# Values estimated by a neural network for materials that may not exist (not first-principles results)

With ML-r2SCAN+rVV10, we obtain for a-Ga0.6La0.4O1.5 (remark: a learned potential made the glass) a mean bond length of 2.189 Å.
With ML-r2SCAN+U, we obtain for MnBaCs2F6 [#12] a hole mass (along c) of 14.6 m_e.
With ML-r2SCAN+rVV10, we obtain for a-Zn0.63Sn0.18Ge0.11Ga0.08O1.33 (remark: a learned potential made the glass) a mean bond length of 1.980 Å.
Calculations on Ti4PdRh3Ca2 [#115] with ML-DFT-r2SCAN yield a mean interband ε2 from 800 to 2500 nm of 36.8.
Calculations on Cs2CaSrBi2 [P-4m2] with ML-r2SCAN+rVV10 shifted to the HSE06 gap yield a predicted onset above band gap of 0.287 eV.
With ML-DFT-r2SCAN, we obtain for Fe9Zr2Sc [#166] a permittivity at 633 nm (ε1) of -1.6.
With ML-DFT-r2SCAN, we obtain for CrLuOTe2 [#12] a density of 7.77 g/cm³.
Calculations on Bi4Sb2O9 [Aem2] with ML-r2SCAN+rVV10 yield a distance to the next valence band of 0.133 eV.
Calculations on LuCuGe2Pt [#129] with ML-DFT-r2SCAN yield a permittivity at 633 nm (ε1) of -0.6.
With ML-DFT-r2SCAN, we obtain for K4Mn8TeWO24 [#4] (T/K = 300) a tunnelling percent of conductivity of 30.4.
With ML-DFT-r2SCAN, we obtain for AlZn2AgS4 [#121] a predicted least direct gap of 2.50 eV.
Calculations on ZnIn3Ca3 [#12] with ML-DFT-r2SCAN yield a resistivity times mean free path of 23.4 ×10⁻¹⁶ Ω m².